Values estimated by a neural network for real and hypothetical materials (not first-principles results).

triclinic Ti$_4$V$_2$O$_{11}$ (P$\bar{1}$, #2), at 300 K / ML-r2SCAN+U / lattice thermal conductivity κ$_{pure}$ of isotopically pure material: 7 W/(m K)
orthorhombic KAl$_2$SbO$_6$ (Pna2$_1$, #33) / ML-DFT-r2SCAN / average LTC at room temperature excluding isotope scattering, from r2SCAN Boltzmann transport calculations: 2.3 W/(m K)